Surrogate-model predictions

estimated r2SCAN+rVV10 predicts that TaGe2(0001) (P6_222) grown on V6Si5(110) (Ibam) has a work of separation of 3.4 J/m^2.